intermetallic Ca3YPt4 [Pm]
functional: ML-r²SCAN
bulk modulus: 79 GPa

TiCuGaAl [Pmmm]
functional: ML-r²SCAN
bulk modulus: 130 GPa

Ca3CrC3 [Cmcm]
functional: ML-r²SCAN
bulk modulus: 77 GPa

Sc6Ge4Mo3N2 [Cmmm]
functional: ML-r²SCAN
bulk modulus: 136 GPa

W5ReSi12 [Cmme]
functional: ML-r²SCAN
bulk modulus: 237 GPa

Sr5As2OSe [Cmc2_1]
functional: ML-r²SCAN+rVV10
bulk modulus: 41.5 GPa

intermetallic Co5Zn [P-62m]
functional: ML-LDA
bulk modulus: 230 GPa

CaFeB6Ir4Ru [P1]
functional: ML-r²SCAN
bulk modulus: 227 GPa

titanium niobium oxide TiNb2O6 [P4_2/mnm]
functional: ML-r²SCAN
bulk modulus: 232 GPa

lanthanum rhodium gold arsenide La2Rh3AuAs4 [P-4m2]
functional: ML-r²SCAN
bulk modulus: 132 GPa

lithium manganese neptunium sulfide Li2MnNpS4 [P2/m]
functional: ML-r²SCAN
bulk modulus: 54 GPa

LaBaB2Ge [Cmcm]
functional: ML-r²SCAN
bulk modulus: 51.1 GPa